None of the values below was calculated or measured; each is a machine-learned estimate of what the named method would yield. Some random noise has been added.

The value we adopt for the surrogate HSE Eb for neutral pair from neutral constituents (positive if bound) of Nb on Ti's site next to interstitial Cl in tetragonal SrTiO3 (I4/mcm) is 3.9 eV.
As for S on C's site next to interstitial B in 3C-SiC (F-43m), the binding energy of the complex (energy cost of separating the pair) for neutral pair from neutral constituents with surrogate HSE comes out at 0.1 eV.
Question: For the Pd–O complex (Pd_{Ge}–O_{Ge}) in zinc-blende Si0.5Ge0.5 (long-range-ordered alloy), what is the E_bind for neutral pair from neutral constituents (energy released on pairing) in surrogate HSE? Answer: about 1.4 eV.
The predicted dopant segregation energy (best interface site relative to the semiconductor interior, negative if the interface is preferred) for Zn substituting for Si at the interface that Si(110) forms with Er3Si5 (AlB2 type with ordered vacancies) (remark: an idealized interface), using surrogate r²SCAN, is -1.5 eV.
Surrogate r²SCAN | C substituting for Si at the interface between Nb3Sn and Si(110) (remark: an idealized interface) | segregation energy (final minus initial energy as the dopant leaves the semiconductor interior for the best interface site) | -1.2 eV
Within the surrogate HSE approximation, the E<sub>bind</sub> for neutral pair from neutral constituents (isolated defects minus complex) for a complex of substitutional O and a S interstitial defect in α-Ge takes the value 2.4 eV.
Going by surrogate HSE, the incremental interstitial binding energy for an extra N atom between lattice sites trapped by a complex of one vacancy and four Zn on adjoining lattice sites in diamond cubic Si (Fd-3m) (remark: all defects neutral) should be 1.9 eV.
What does surrogate HSE give for the binding energy of the complex for neutral pair from neutral constituents (> 0 is attractive) of Hf$_{i}$-S$_{Ge}$ in zinc-blende SiGe (F$\bar{4}$3m, ordered alloy structure)? 2.0 eV.
Within surrogate HSE, the pair binding energy (neutral pair from neutral constituents, positive means attraction) for a silver interstitial defect adjacent to rhenium replacing silicon in zinc-blende Si0.5Ge0.5 (an ordered alloy) comes to about 1.58 eV.
Checked the surrogate r²SCAN segregation energy (best interface site versus semiconductor bulk, negative values favour pile-up) for a single Zr interstitial at the Cr3Si/SiGe(001) interface (remark: an idealized interface) and got about -2.64 eV.
The surrogate r²SCAN number for the dopant segregation energy (positive if the dopant prefers the semiconductor interior to every interface site) of amorphous La2O3 on Ge(001) with the Ti_i defect at the interface (remark: an idealized interface; a learned potential made the glass) is -4.90 eV.
Result for the Zn_i defect added to a vacancy decorated with four Zn on adjacent substitutional sites in diamond-cubic Ge (Fd-3m) (remark: all defects neutral), surrogate HSE level, stepwise interstitial binding energy: 3.0 eV.
Result for one Na atom in an interstitial position sitting between the BaGe film and the Si(111) surface (remark: an idealized interface), surrogate r²SCAN level, segregation energy: -1.2 eV.
